Machine-learning estimates, not calculations

According to estimated HSE06, the nearest-neighbour configuration of a single H interstitial and an extra C atom between lattice sites in baddeleyite-type HfO2 (remark: shallow levels aren't counted) has a +1/-1 thermodynamic level (from VBM) of 3.12 eV.